At the ML-DFT-r2SCAN level, a dilute Al solute in Zr (P63/mmc) shows a solution enthalpy referenced to the pure solute element of -0.8 eV.

According to ML-r²SCAN+rVV10, Sr2YBiSe5 (P-1) (temperature: 300 K) has a κL (isotopically pure) of 1.5 W/(m·K).

At the ML model of a dielectric-dependent hybrid + SOC level, BaHf0.75Ti0.25O3/KTaO3, coherently strained to (001)-oriented Sr0.5Ca0.5GeO3 (remark: this method failed a lab check) shows a valence-band offset (BaHf0.75Ti0.25O3 minus KTaO3) of 0.2 eV.

According to ML-r²SCAN+rVV10, titanium-silicon-tellurium glass (33 at.% Ti, 22 at.% Si and 45 at.% Te) (remark: a learned potential made the glass) has a formation energy per atom of -0.3 eV/atom.

At the ML-DD-r²SCANH with spin-orbit coupling level, AgCdVO4 (Pnma) shows a predicted bandgap energy of 4.1 eV.

According to ML-HSE06 + SOC, GaAs0.5625P0.4375/In0.125Ga0.875P on InP(001) (remark: this method failed a lab check) has a conduction-band offset (In0.125Ga0.875P minus GaAs0.5625P0.4375) of 0.0 eV.

According to ML-DFT-r2SCAN, Ga and Sn on each other's sites in GaSn (P63/mmc) (charge: 0) has a swap energy ΔE_swap for two nearby atoms of 0.5 eV.

At the ML-DFT-r2SCAN level, TmPtCuSi2 (I-4m2) shows a shear modulus G of 67 GPa.

At the ML-DFT-HSE06 level, Cs2Re3Cl9 (C2/m) shows a predicted bandgap energy of 2.7 eV.

At the ML-r²SCAN+rVV10 with HSE06 band edges level, rhombohedral MgCN2(01-12) on top of trigonal SiO2(01-11), fit 4 shows a valence-band offset (MgCN2 minus SiO2) of 2.2 eV.

At the ML-DFT-HSE06 level, Al substituting for Si in Mg2SiS4 (Pnma) (remark: further charges may be stable) shows an ε(-/0) − Ev of 0.5 eV.

According to an ML model of the study of a defect (r²SCAN, against HSE06's band edges), Co substituting for Zn in Cu2ZnSiTe2Se2 (C2) (remark: further charges may be stable) has a defect formation energy (DFE) with EF at the center of the band gap, under defect-favoring growth conditions of 0.6 eV.

According to ML-r²SCAN+rVV10, amorphous Ag19Te63Se18 (remark: a learned potential made the glass) has a density of 6.3 g/cm^3.

At the ML-DFT-HSE06 level, the (100) surface of Cu(BF4)2 (C2/c) (from the bulk band edges) shows a valence band maximum below the vacuum level of 10.8 eV.

According to ML-r²SCAN+rVV10, the orthorhombic Pd2B(010)/chalcopyrite AgInTe2(110) interface (remark: this method failed a lab check) has a work of separation W_sep of 1.3 J m⁻².

According to ML-r²SCAN+rVV10, the hexagonal Ti(0001)/rhombohedral La4Ti3O12(0001) interface (remark: this method failed a lab check) has a work of separation W_sep of 2.4 J m⁻².

At the ML-DFT-r2SCAN level, Na2B3C3 (Fm-3m) shows a bulk modulus B0 of 143 GPa.

According to ML-r²SCAN+rVV10, ordered GaSb0.5P0.5 (I-42d) (remark: without LO-TO splitting) has a highest-frequency Γ mode without LO–TO splitting of 352 cm-1.

According to ML-r²SCAN+rVV10, H23C26S2BrN2O4 (P-1) has a bulk modulus B0 of 12 GPa.

At the ML-r²SCAN+rVV10 level, the (10-11) surface of GeSn (R-3) shows a valence band maximum below the vacuum level of 4.7 eV.

According to ML-r²SCAN+rVV10, VW7 (Im-3m) has a bulk modulus B0 of 308 GPa.

At the ML-DFT-r2SCAN level, InMn2C4 (I4/mmm) shows a ΔHf of 0.3 eV/atom.

According to ML-r²SCAN+rVV10, BaY6 (P-31m) has a predicted bandgap energy of 0.0 eV.

At the ML-DFT-r2SCAN level, the (11-20) surface plane of AgNi2Se3 (P-3m1) shows an Ead of H using r²SCAN of -0.1 eV.

According to ML-r²SCAN on a learned potential's paths, La vacancy hopping in pyrochlore lanthanum stannate (ion charge: 3, path: the easiest) has an activation energy for migration of 2.9 eV.

According to ML-r²SCAN+rVV10 with HSE06 band edges, Sr on Sb's site in SbOF (Pnma) (in the growth that favours it most) (remark: further charges may be stable) has a midgap formation energy of 0.8 eV.

At the ML-DFT-HSE06 level, KSmWO5 (P1) shows an ε∞ of 3.3.

According to ML-r²SCAN+rVV10, Bi4PN (P-3m1) has a predicted bandgap energy of 0.0 eV.

At the ML-r²SCANh level, K2P2TeO8 (P4bm) (remark: without LO-TO splitting) shows a highest-frequency Γ mode without LO–TO splitting of 1233 cm-1.

According to ML-r²SCAN+rVV10 with HSE06 band edges, Fm-3m KCl(100) on Fm-3m K2SiF6(111) has a valence-band offset (KCl minus K2SiF6) of 2.9 eV.

According to ML-DFT-r2SCAN, the (001) surface plane of cadmium orthosilicate (Cd2SiO4) (P2_1/c) (from the bulk band edges) has a valence band maximum below the vacuum level of 6.5 eV.

According to ML-DFT-r2SCAN, W3Co on amorphous SiO2 (remark: a learned potential made the glass; this method failed a lab check) has a WF_eff of 4.2 eV.